Estimated by a model fitted to DFT

| Crystal | Method | Remark | Work of separation [J/m^2] |
|---|---|---|---|
| Fm-3m Cu(100) on I-42d AgAlS2(110) | ML-predicted r2SCAN+rVV10 | this method failed a lab check: work of separation | 1.3 |
| tetragonal Nb4N5(001)/tetragonal Ca4Bi2O(001) | ML-predicted r2SCAN+rVV10 | this method failed a lab check: work of separation | 1.6 |
| hexagonal LaGa2(10-12)/cubic Pt(100) | ML-predicted r2SCAN+rVV10 | - | 4.3 |
| cubic CoSb3(110)/tetragonal InGaSb2(100) [zincblende (110)] | ML-predicted r2SCAN+rVV10 | - | 1.3 |
| P63/mmc Pm(0001) on Fm-3m Co2FeAl(111) | ML-predicted r2SCAN+rVV10 | - | 4 |
| orthorhombic Ru5Si3(010)/cubic Ti3AlN(100) | ML-predicted r2SCAN+rVV10 | - | 3.8 |
| Fm-3m LaSe(100) on F-43m CuBr(110) | ML-predicted r2SCAN+rVV10 | this method failed a lab check: work of separation | 0.6 |
| cubic LiGa(111)/cubic HfN(100) | ML-predicted r2SCAN+rVV10 | - | 1.3 |
| monoclinic Ta2Se3(10-1)/orthorhombic Cu3Al(100) | ML-predicted r2SCAN+rVV10 | - | 0.9 |
| Fm-3m Pd(110) on F-43m SiC(110) | ML-predicted r2SCAN+rVV10 | this method failed a lab check: work of separation | 3.5 |
| hexagonal Re(0001)/hexagonal Mg(10-11) | ML-predicted r2SCAN+rVV10 | - | 3 |
| cubic ZrB12(100)/orthorhombic Pd7Se4(100) | ML-predicted r2SCAN+rVV10 | - | 3.1 |
| cubic RbBr(110)/orthorhombic NdScO3(100) | ML-predicted r2SCAN+rVV10 | - | 0.6 |
| cubic TbZn(110)/trigonal Zr5Te6(11-20) | ML-predicted r2SCAN+rVV10 | - | 1.8 |
| cubic La2O3(110)/orthorhombic BaMgF4(010) | ML-predicted r2SCAN+rVV10 | - | 1.2 |
| Im-3m W(100) on P42/mnm MgSb2O6(001) | ML-predicted r2SCAN+rVV10 | this method failed a lab check: work of separation | 5 |
| orthorhombic Mo2C(010)/orthorhombic RuB2(100) | ML-predicted r2SCAN+rVV10 | - | 4.5 |
| P-62m Pd2Si(10-10) on Pmn21 Cu2CdSiSe4(110) | ML-predicted r2SCAN+rVV10 | this method failed a lab check: work of separation | 1 |
| rhombohedral Sb(0001)/tetragonal TiAl(101) | ML-predicted r2SCAN+rVV10 | - | 1.3 |
| Pm-3m FeRh(100) on R3m GeTe(11-20) | ML-predicted r2SCAN+rVV10 | this method failed a lab check: work of separation | 2.4 |
| orthorhombic Pd2B(010)/orthorhombic SrSn(010) | ML-predicted r2SCAN+rVV10 | - | 2.1 |
| cubic SrTl(100)/orthorhombic SrCaSi(001) | ML-predicted r2SCAN+rVV10 | this method failed a lab check: work of separation | 1.2 |
| Fm-3m Au(111) on Fm-3m SrF2(111) | ML-predicted r2SCAN+rVV10 | this method failed a lab check: work of separation | 0.5 |
| hexagonal Tm(10-11)/hexagonal LiPd(10-11) | ML-predicted r2SCAN+rVV10 | - | 2.5 |